Crystal & Symmetry & Theory & Reflectivity for light of wavelength 633 nm [%] \\
\hline
ScZrMnCo3 & R3m & ML-DFT (r2SCAN) & 60 \\
Ca₃CrRh₂Se₈ & No. 65 & ML-DFT (r2SCAN) & 33 \\
MgNiSi2 & Cmcm & ML-DFT (r2SCAN) & 53 \\
Ag3ZnSi2 & P6/mmm & ML-DFT (r2SCAN) & 70 \\
Cr₄PdC₂ & No. 63 & ML-DFT (r2SCAN) & 56 \\
Sc₂SnSe & No. 166 & ML-r²SCAN+rVV10 & 48 \\
Mo₂NiPt₃ & No. 59 & ML-DFT (r2SCAN) & 63 \\
Mg₂Fe₃Al & No. 69 & ML-DFT (r2SCAN) & 58 \\